Neither calculated nor measured, every value below is a machine-learned model's estimate of what the named method would find. Some random noise has been added.

Within the ML-r2SCAN approximation, the segregation energy (negative when the best interface site is more stable than a site inside the semiconductor) for substitutional As located at the Si(111)/Cr boundary (remark: an idealized interface) takes the value -1.19 eV.
Density functional theory with ML-r2SCAN+rVV10 puts the relaxed work of adhesion for a layer of Co(0001) on a substrate of Ta-ended tungsten carbide-type TaN(10-11) with S at an areal density of 7.6 nm^-2 sandwiched between them (remark: this method has passed no lab check, and failed one on pairs that react) at 2.3 J/m2.
The entry for an extra Cr atom between lattice sites with the Sc-on-In substitution as its nearest neighbour in bixbyite In2O3 records the ML-HSE06 pair binding energy (neutral charge states, negative if unbound) as 0.87 eV.
The ML-HSE06 functional places the pair binding energy (neutral charge states, negative if unbound) for a pair of adjacent defects in SiGe, ordered as zinc blende (the real alloy is random) comprising interstitial vanadium and a single Ru interstitial at 1.0 eV.
Within ML-HSE06, the neutral-pair binding energy for the nearest-neighbour pair of Co occupying one W site and one C atom in place of a host W atom in monolayer WS2 comes to 1.7 eV.
Evaluating the segregation energy per dopant atom for substitutional S on the Ge site in the interfacial region of V3Ge/Ge(110) (remark: an idealized interface) with ML-r2SCAN gives -3.04 eV.
With the ML-r2SCAN functional, the work of separation (relaxed, with the impurity staying on whichever surface gives the lower energy) for the Au(111)/B-ended NbB2(0001) (aluminium diboride structure) interface with a sheet density of 6.0e14 S atoms per cm² (remark: not checked against measurements) works out to 0.2 J/m².
The ML-r2SCAN data give the segregation energy for Se on a host lattice site at an interface site in the Ga/Si(001) stack (remark: an idealized interface) as -2.6 eV.
For reference, the ML-HSE06 binding energy for a single H atom replacing Si paired with the Mo_i defect at nearest-neighbour distance in Si (Fd-3m) (remark: all defects neutral) is 2.7 eV.
With the ML-r2SCAN functional, the interfacial segregation energy for substitutional Bi on the Ge site where V3Pd meets Ge(110) (remark: an idealized interface) works out to -1.6 eV.
The predicted binding energy (energy released when two neutral defects form a neutral pair) for a pair of adjacent defects in quartz-type GeO2 comprising the H_O substitutional defect and the Cr interstitial, using ML-HSE06, is 2.6 eV.
In the ML-HSE06 description of a defect pair in In0.5Ga0.5As, with In and Ga in alternate (001) planes (the real alloy is mostly random) with S at an interstitial site next to Cd occupying one In site, the binding energy (separated minus paired, all defects neutral) is about 0.5 eV.
